Machine-learning estimates, not calculations

surrogate r²SCAN+rVV10 predicts that I41md NbAs(001) on Fm-3m ZrB12(100) has a separation work of 4.7 J m-2.

surrogate r²SCAN+rVV10 gives Cmcm NbB (010) grown on Pnma YScO₃ (001) (remark: this method failed a lab check: work of separation) a separation work of 2.6 J m-2.

surrogate r²SCAN+rVV10 predicts that Pca2₁ HfO₂ (100) grown on Fm3̄m LiI (110) has a separation work of 0.7 J m-2.

surrogate r²SCAN+rVV10 gives P4/mmm NbIr (101) grown on I4̄2d SiO₂ (001) (remark: this method failed a lab check: work of separation) a separation work of 2.7 J m-2.

surrogate r²SCAN+rVV10 predicts that Im3̄m Li (111) grown on Fm3̄m Ag (111) has a separation work of 1.6 J m-2.

surrogate r²SCAN+rVV10 gives R3̄m Ba₃As₂O₈ (0001) grown on P6₃/mmc BaAgSb (0001) a separation work of 0.7 J m-2.

surrogate r²SCAN+rVV10 predicts that Fd3̄m LiGa (100) grown on P6₃/mmc BaAgP (101̄0) (remark: this method failed a lab check: work of separation) has a separation work of 1.2 J m-2.

surrogate r²SCAN+rVV10 gives P-3m1 TiSe2(0001) on I4/mcm V5Si3(101) a separation work of 1.9 J m-2.

surrogate r²SCAN+rVV10 predicts that AgMg(110) on Y-ended YB2(0001) (aluminium diboride structure) (remark: this method has passed no lab check, and failed one on pairs that react) has an ideal work of separation (W_sep) of 1.9 J m-2.

surrogate r²SCAN+rVV10 gives P3̄m1 SrMg₂Bi₂ (0001) grown on P6₃mc BeO (0001)A a separation work of 1.5 J m-2.

surrogate r²SCAN+rVV10 gives P6₃/mmc MnAs (101̄0) grown on Fdd2 Y₃Ge₅ (001) a separation work of 1.5 J m-2.

surrogate r²SCAN+rVV10 gives P2₁3 PdGa (110) grown on Pnma PbBi₂S₄ (001) (remark: this method failed a lab check: work of separation) a separation work of 1.3 J m-2.

surrogate r²SCAN+rVV10 predicts that Pm3̄n Mo₃Ga (111) grown on P6₃/mmc Os (101̄0) has a separation work of 5.4 J m-2.

surrogate r²SCAN+rVV10 gives the La (001)–WSi₂ (110) (molybdenum disilicide structure) interface (remark: this method has passed no lab check, and failed one on pairs that react) an ideal work of separation (W_sep) of 2.7 J m-2.

surrogate r²SCAN+rVV10 predicts that P63/mcm Sc5Si3(0001) on P6322 Ni3N(0001) has a separation work of 3.9 J m-2.

surrogate r²SCAN+rVV10 predicts that I4/mmm NbGa₃ (001) grown on Fm3̄m Co (100) has a separation work of 3.6 J m-2.